Estimates from a network trained on simulations for known or invented materials (not first-principles results):

| Formula | Functional | Remark | Work of separation W_sep [J/m^2] |
|---|---|---|---|
| cubic strontium oxide (100) on tetragonal AgYTe₂ (001) | ML-r2SCAN+rVV10 | this method failed a lab check | 0.75 |
| P-3m1 TiSe2(0001) on Cmc21 Si2N2O(110) | ML-r2SCAN+rVV10 | this method failed a lab check | 0.38 |
| Im-3m Mo(100) on I-42m Cu2CdGeSe4(001) | ML-r2SCAN+rVV10 | this method failed a lab check | 2.84 |
| tetragonal CdZnTe₂ (100) [zincblende (110)] on orthorhombic tantalum(V) nitride (001) | ML-r2SCAN+rVV10 | this method failed a lab check | 0.57 |
| cubic LaRu₂ (111) on tetragonal copper gallium telluride (103) | ML-r2SCAN+rVV10 | this method failed a lab check | 2.20 |
| hexagonal Ti₂AlC (0001) on cubic indium phosphide (111)A, coincidence cell 3 | ML-r2SCAN+rVV10 | this method failed a lab check | 3.42 |
| tetragonal tin monoxide (001) on cubic germanium (110) | ML-r2SCAN+rVV10 | this method failed a lab check | 0.72 |
| hexagonal Nb₄AlC₃ (0001) on D03 triiron silicide (100), coincidence cell 2 | ML-r2SCAN+rVV10 | this method failed a lab check | 4.60 |
| cubic potassium bromide (100) on hexagonal thulium (0001) | ML-r2SCAN+rVV10 | this method failed a lab check | 0.61 |
| Immm RbO(001) on R-3c Fe2O3(10-11) | ML-r2SCAN+rVV10 | this method failed a lab check | 0.66 |
| I-42d CuGaSe2(110) on Pnma CaSc2O4(100) | ML-r2SCAN+rVV10 | this method failed a lab check | 0.73 |
| rhombohedral LiRhO₂ (101̄4) on orthorhombic zinc monoantimonide (001) | ML-r2SCAN+rVV10 | this method failed a lab check | 1.28 |
| P63/mmc Zr2N2S(0001) on C2/m Zn2V2O7(021) | ML-r2SCAN+rVV10 | this method failed a lab check | 1.36 |
| tetragonal lead tetrafluoride (001) on 6H silicon carbide (101̄0) | ML-r2SCAN+rVV10 | this method failed a lab check | 4.16 |
| Ia-3 In2O3(100) on Pm-3m Pd3Sn(111) | ML-r2SCAN+rVV10 | this method failed a lab check | 1.68 |
| hexagonal niobium nitride (101̄0) on hexagonal manganese telluride (101̄0), coincidence cell 2 | ML-r2SCAN+rVV10 | this method failed a lab check | 0.37 |
| Fm-3m TbTe(100) on I4/mmm Ba3In2O6(001) | ML-r2SCAN+rVV10 | this method failed a lab check | 1.31 |
| P6/mmm YSi2(10-10) on P4/nmm TmOI(001) | ML-r2SCAN+rVV10 | this method failed a lab check | 0.26 |
| I4/mmm Rb2CaH4(001) on I41/amd ZrSiO4(110) | ML-r2SCAN+rVV10 | this method failed a lab check | 0.39 |
| trigonal Ni₂In₃ (0001) on tetragonal zinc tin phosphide (110) | ML-r2SCAN+rVV10 | this method failed a lab check | 1.36 |
| hexagonal tungsten mononitride (101̄2) on hexagonal gallium nitride (0001)B, coincidence cell 3 | ML-r2SCAN+rVV10 | this method failed a lab check | 4.68 |
| cubic ZrRu (110) on PbFCl-type barium hydride bromide (001) | ML-r2SCAN+rVV10 | this method failed a lab check | 0.74 |
| Pnma NiSi(011) on Fm-3m Cu(111), fit 4 | ML-r2SCAN+rVV10 | this method failed a lab check | 3.03 |
| Cmcm Sr3Sn2O7(100) on P-4m2 InGaSb2(001) [zincblende (100)] | ML-r2SCAN+rVV10 | this method failed a lab check | 0.75 |
| rutile ruthenium dioxide (110) on orthorhombic yttrium fluoride (010) | ML-r2SCAN+rVV10 | this method failed a lab check | 0.82 |
| rhombohedral aluminum fluoride (0001) on hexagonal tungsten diselenide (0001) | ML-r2SCAN+rVV10 | this method failed a lab check | 0.15 |
| tantalum nitride (101̄0) (P6̄m2) on orthorhombic tantalum(V) nitride (001) | ML-r2SCAN+rVV10 | this method failed a lab check | 1.55 |
| B2 HoRh (110) on cubic indium phosphide (110) | ML-r2SCAN+rVV10 | this method failed a lab check | 2.11 |
| tetragonal HgCdTe₂ (100) [zincblende (110)] on hexagonal tungsten carbide (112̄0) | ML-r2SCAN+rVV10 | this method failed a lab check | 1.87 |
| Im-3m Fe(110) on F-43m CdTe(110) | ML-r2SCAN+rVV10 | this method failed a lab check | 1.67 |
| cubic yttrium dihydride (111) on rock-salt indium monotelluride (100) | ML-r2SCAN+rVV10 | this method failed a lab check | 1.24 |
| orthorhombic palladium monosilicide (111) on cubic boron phosphide (110) | ML-r2SCAN+rVV10 | this method failed a lab check | 2.09 |